Machine-learning estimates, not calculations

[ML-estimated r2SCAN+rVV10] I4/mcm Mo5Ge3(110) on P3121 AlAsO4(10-12) (remark: this method failed a lab check: work of separation): work of separation = 2.94 J/m²
[ML-estimated r2SCAN+rVV10] tetragonal Pd₄S(100) on top of orthorhombic CaTiO₃(010) (remark: this method failed a lab check: work of separation): work of separation = 1.45 J/m²
[ML-estimated r2SCAN+rVV10] Cmcm ZrSi2(021) on Pnma SrNbO3(100): work of separation = 2.12 J/m²
[ML-estimated r2SCAN+rVV10] cubic SrMg(110) on top of cubic Ge(110) (remark: this method failed a lab check: work of separation): work of separation = 2.29 J/m²
[ML-estimated r2SCAN+rVV10] cubic BaF₂(110) on top of cubic CsF(100): work of separation = 0.53 J/m²
[ML-estimated r2SCAN+rVV10] Fm-3m NbN(100) on F-43m InAs(110) (remark: this method failed a lab check: work of separation): work of separation = 1 J/m²
[ML-estimated r2SCAN+rVV10] cubic SmRh(111) on top of cubic GdSb(100): work of separation = 2.13 J/m²
[ML-estimated r2SCAN+rVV10] cubic CoSi₂(110) on top of cubic CuAu₃(110): work of separation = 2.56 J/m²
[ML-estimated r2SCAN+rVV10] cubic Ti₃AlN(110) on top of orthorhombic Si₂CN₄(100) (remark: this method failed a lab check: work of separation): work of separation = 2.81 J/m²
[ML-estimated r2SCAN+rVV10] rhombohedral NaHF₂(11-20) on top of tetragonal ZrO₂(100): work of separation = 1.18 J/m²
[ML-estimated r2SCAN+rVV10] cubic Co(111) on top of monoclinic TaSb₂(10-1): work of separation = 2.01 J/m²
[ML-estimated r2SCAN+rVV10] cubic BaO(100) on top of cubic ZrOS(100): work of separation = 2.09 J/m²